Properties predicted by machine learning for materials that may not exist (not calculations).

We ran ML-r2SCAN+U on monoclinic Ru2GaCrO6 (P2_1/c) (300 K) and found that its isotopically pure lattice thermal conductivity is 16.6 W/(m K).
We ran ML-HSE06 on LaPaGe2O8 (I-4m2) and found that its estimated band gap is 4.89 eV.
We ran ML-r2SCAN on monoclinic Na12Ba4O15(O2) (C2/m) and found that its shear modulus is 30.2 GPa.
We ran ML-r2SCAN with HSE06's shift on amorphous Ti86Si14 oxide (remark: a learned potential made the glass; this method failed a lab check) and found that its estimated Tauc gap is 4.09 eV.
When amorphous carbon-hydrogen (92 at.% C and 8 at.% H, mass density 2.406 g cm⁻³) is calculated with ML-r2SCAN+rVV10 (remark: a learned potential made the glass), the formation energy is 0.54 eV/atom.
We ran ML-r2SCAN on orthorhombic CuMnAsS4 (Imma) and found that its plasma frequency is 2.14 eV.
When Ga6SnTe10 (Cmc21) is calculated with ML-HSE06, the electronic permittivity is 9.6.
We ran ML-r2SCAN with HSE06's shift on amorphous Hf46Si37La17 oxynitride with 18% N (remark: a learned potential made the glass; this method failed a lab check) and found that its estimated Tauc gap is 4.52 eV.